Learned estimates of DFT results for materials that may not exist (not first-principles results).

crystal & space group & theory & Drude plasma energy ħΩ_p [eV] \\
\hline
Ag4KSe3 & P4/mmm, No. 123 & ML-r²SCAN & 2.27 \\
SiTc2W7 & P4/mmm, No. 123 & ML-r²SCAN & 4.47 \\